Machine-learning estimates, not calculations

## Pna21 ZnSiN2(100) on P-1 Te3SeO8(001)
ML-predicted r2SCAN+rVV10 results
work of separation per unit area: 1.17 J m⁻²

## strontium indate (001) on thorium silicate (110)
ML-predicted r2SCAN+rVV10 results
work of separation per unit area: 1.5 J m⁻²

## Ta2Se3(10-1) on Cu3Al(100)
ML-predicted r2SCAN+rVV10 results
work of separation per unit area: 0.89 J m⁻²

## hafnium tritelluride (001) on TaMoN(001)
ML-predicted r2SCAN+rVV10 results
work of separation per unit area: 1.02 J m⁻²

## platinum silicide (101) on Co2FeAl(111)
ML-predicted r2SCAN+rVV10 results
work of separation per unit area: 4.47 J m⁻²

## P63/mmc Mg(10-11) on P6/mmm ThNi2(10-10)
ML-predicted r2SCAN+rVV10 results
work of separation per unit area: 2.87 J m⁻²

## Pa-3 ZnSe2(110) on Fm-3m NaI(110)
ML-predicted r2SCAN+rVV10 results
work of separation per unit area: 0.58 J m⁻²

## HfRu(110) on rhombohedral lanthanum aluminate (10-14)
ML-predicted r2SCAN+rVV10 results
remark: this method failed a lab check: work of separation
work of separation per unit area: 2.23 J m⁻²

## scandium nitride (001)–vanadium(110) interface
ML-predicted r2SCAN+rVV10 results
remark: this method failed its lab check
interface separation energy: 2.46 J m⁻²

## hexagonal cobalt(0001) on ruthenium ditelluride (111)
ML-predicted r2SCAN+rVV10 results
remark: this method failed a lab check: work of separation
work of separation per unit area: 2.05 J m⁻²

## titanium disilicide (001) (Fddd) on calcium zirconate (010)
ML-predicted r2SCAN+rVV10 results
remark: this method failed a lab check: work of separation
work of separation per unit area: 1.52 J m⁻²

## tetracalcium trialuminate (100) on Ba2BiSbO6(01-12)
ML-predicted r2SCAN+rVV10 results
work of separation per unit area: 1.12 J m⁻²

## strontium cyanamide (11-20) on beryllium silicon nitride (010)
ML-predicted r2SCAN+rVV10 results
work of separation per unit area: 1.37 J m⁻²

## dizirconium silicide (101) on hexagonal cadmium sulfide (10-10)
ML-predicted r2SCAN+rVV10 results
remark: this method failed a lab check: work of separation
work of separation per unit area: 1.77 J m⁻²

## monoclinic gallium oxide (100) on Mg3NF3(100)
ML-predicted r2SCAN+rVV10 results
work of separation per unit area: 1.9 J m⁻²

## P63/mmc Ti(0001) on Pm-3m NdZn(100)
ML-predicted r2SCAN+rVV10 results
work of separation per unit area: 3.14 J m⁻²

## nickel monoaluminide (110) on antimony triiodide (01-12)
ML-predicted r2SCAN+rVV10 results
remark: this method failed a lab check: work of separation
work of separation per unit area: 1 J m⁻²

## P-6m2 NbN(10-11) on Pnma MoO3(100)
ML-predicted r2SCAN+rVV10 results
remark: this method failed a lab check: work of separation
work of separation per unit area: 3.35 J m⁻²

## Co2FeSi(111) on sodium(111)
ML-predicted r2SCAN+rVV10 results
work of separation per unit area: 1.62 J m⁻²

## scandium arsenide (100) on silicon diselenide (010)
ML-predicted r2SCAN+rVV10 results
remark: this method failed a lab check: work of separation
work of separation per unit area: 0.32 J m⁻²

## P-6m2 TaN(10-10) on F-43m CuBr(100)
ML-predicted r2SCAN+rVV10 results
remark: this method failed a lab check: work of separation
work of separation per unit area: 0.67 J m⁻²

## dicobalt silicide (001) on V6Si5(010)
ML-predicted r2SCAN+rVV10 results
work of separation per unit area: 4.86 J m⁻²

## Ni2In3(10-10) on Ti3O(0001)
ML-predicted r2SCAN+rVV10 results
work of separation per unit area: 3.84 J m⁻²

## LiGa(110) on zirconium trisulfide (001)
ML-predicted r2SCAN+rVV10 results
remark: this method failed a lab check: work of separation
work of separation per unit area: 1 J m⁻²

## TiRu(100) on dititanium carbide (100)
ML-predicted r2SCAN+rVV10 results
work of separation per unit area: 5.78 J m⁻²

## P42/mnm ZnF2(110) on I4/mmm OsAl2(001)
ML-predicted r2SCAN+rVV10 results
work of separation per unit area: 1.52 J m⁻²

## lead metaantimonate (10-12) on rubidium auride oxide (100)
ML-predicted r2SCAN+rVV10 results
work of separation per unit area: 1.29 J m⁻²

## yttrium monosilicide (001) on dicalcium silicate (010)
ML-predicted r2SCAN+rVV10 results
remark: this method failed a lab check: work of separation
work of separation per unit area: 1.41 J m⁻²

## tungsten carbide (10-10) on NdMg2(100)
ML-predicted r2SCAN+rVV10 results
work of separation per unit area: 3.29 J m⁻²

## copper diselenide (101) on Ba5Sb4(201)
ML-predicted r2SCAN+rVV10 results
remark: this method failed a lab check: work of separation
work of separation per unit area: 1.23 J m⁻²

## Pm-3m TaIr3(100) on C2/m NbAs2(10-1)
ML-predicted r2SCAN+rVV10 results
work of separation per unit area: 3.22 J m⁻²

## HoTl(100) on tungsten diselenide (0001)
ML-predicted r2SCAN+rVV10 results
remark: this method failed a lab check: work of separation
work of separation per unit area: 1.32 J m⁻²